Estimates, from a fitted model

Columns: ML-estimated band gap [electronvolts]; ML-estimated thermal conductivity [W/(m K)]; ML-estimated enthalpy of formation from the elements [eV per atom]
Sn0.1Ge0.9Se 1.1 0.91 -0.29
Co5B3O9F 3.4 3.61 -1.95
Ca3SiS5 3.6 1.94 -1.90
Gd1.9Dy0.1GeI2 0.37 1.01 -1.35
Li2Cu0.4775Mg0.4775Fe0.03O2 (Immm) 2.4 5.2 -2.06
Ca2GaBrO3 4.6 3.05 -2.81
K2Y2Si3O10 6.5 2.79 -3.31
Ba3Ti2(SiO4)3 2.2 2.21 -3.36